Properties predicted by machine learning for possibly hypothetical materials (not calculations):

When Cu3HfO5 (P21) is calculated with ML-hybrid DFT (HSE06), the electronic permittivity is 4.91.
We ran ML-r2SCAN and r2SCAN+rVV10 on Ga14Se19 (C2) and found that its electronic permittivity is 6.92.
When Lu₂NiO₄ (Cmc2₁) is calculated with ML-hybrid DFT (HSE06), the electronic permittivity is 4.08.
We ran ML-hybrid DFT (HSE06) on Fe₂O₆Te (P321) and found that its electronic permittivity is 4.90.
We ran ML-PBEsol+U on CuO₁₂Ru₂Se₂Sr (P2/m) and found that its electronic permittivity is 7.20.
When Cu₂S₄Zn₃ (P2₁) is calculated with ML-r2SCAN and r2SCAN+rVV10, the electronic permittivity is 7.05.
We ran ML-DFT (r2SCAN) on BeO (I4/m) and found that its electronic permittivity by r2SCAN is 2.76.
We ran ML-r2SCAN+U and HSE06 on Cd₃O₅Si (R3m) and found that its electronic permittivity is 3.73.
When UMo2AtI2O15 (Pna21) is calculated with ML-HSE06, on the structure from r2SCAN+U, the electronic permittivity is 4.69.
We ran ML-hybrid DFT (HSE06) on BaMg6In2Si6C4O15 (P-1) and found that its electronic permittivity is 3.40.
When Al₅BO₅ (P3) is calculated with ML-hybrid DFT (HSE06), the electronic permittivity is 3.45.
We ran ML-hybrid DFT (HSE06) on Na₂O₂Te (Cmc2₁) and found that its electronic permittivity is 3.61.
We ran ML-hybrid DFT (HSE06) on Na₃O₄Rh (P2/c) and found that its electronic permittivity is 5.10.
When Ca₂Ga₂O₅ (I-42m) is calculated with ML-DFT (r2SCAN), the electronic permittivity is 3.38.
When Al₂As₂Na₂O₉ (P-1) is calculated with ML-hybrid DFT (HSE06), the electronic permittivity is 2.59.
When AlN₉ (R-3) is calculated with ML-DFT (r2SCAN), the electronic permittivity is 2.50.
When GeInPSi (Pmn2₁) is calculated with ML-DFT (r2SCAN), the electronic permittivity by r2SCAN is 11.9.
We ran ML-r2SCAN and r2SCAN+rVV10 on Ge₃P₈Sn₃ (Fdd2) and found that its electronic permittivity is 12.1.
We ran ML-DFT (r2SCAN) on Al₅NaTe₈ (F-43m) and found that its electronic permittivity by r2SCAN is 8.8.
When RbS3O6F (R-3) is calculated with ML-DFT (r2SCAN), the electronic permittivity is 2.45.
We ran ML-DFT (r2SCAN) on AgLiS (Fddd) and found that its electronic permittivity by r2SCAN is 5.39.
We ran ML-hybrid DFT (HSE06) on Br₃Ca₂Cl₃Hg (Fddd) and found that its electronic permittivity is 3.19.
We ran ML-DFT (r2SCAN) on O₂RbY (P6₃/mmc) and found that its electronic permittivity by r2SCAN is 3.47.
We ran ML-DFT (r2SCAN) on Ra2CdMoO6 (Fm-3m) and found that its electronic permittivity by r2SCAN is 4.91.